LaCu₃Al₂ (No. 65) by ML-r²SCAN => real part of the dielectric function at 633 nm -2.3
SrTiCu (No. 12) by ML-r²SCAN => second-order elastic constant C33 62 GPa
Rb2TlTaTe4 (P2/m) by ML-r²SCAN+rVV10 => ΔEf with SOC -0.70 eV/atom
ZrNiIrZn (I-4m2) by ML-r²SCAN => ρ 11.5 g/cm^3
Si2MoO6 (C2/c) by ML-r²SCAN+U => energy separation to the next valence band of the same spin 0.021 eV
Sc₃In₃TiS₈ (No. 166) by ML-r²SCAN+rVV10 => phonon contribution to the Helmholtz free energy (T = 298 K) -21 meV per atom
S₁₅H₁₅F₂NO₃ (No. 2) by ML-r²SCAN + spin-orbit coupling => r2SCAN+SOC band gap 2.98 eV
RaCu(PO₄)F (No. 19) by ML-r²SCAN+U => energy separation to the next valence band of the same spin 0.001 eV
Ti₆CdRh₈Au (No. 166) by ML-r²SCAN => Ranganathan–Ostoja-Starzewski anisotropy index 3.5
BiGe₂O₅ (No. 55), temperature: 300 K by ML-r²SCAN+U => median heat-carrier MFP 21.1 nm
Ce2Ni3Si5 (Ibam) by ML-r²SCAN => imaginary part of the interband dielectric function at 1.5 eV 23.5
BaNiF₄ (No. 9) by ML-PBEsol+U => below-bandgap Fresnel reflectance 0.0563